{"formula": "melt-quenched amorphous Hf0.29Ge0.26B0.25La0.2Ox", "xc": "ML-r2SCAN", "remark": "a learned potential made the glass", "static relative permittivity": 13.0}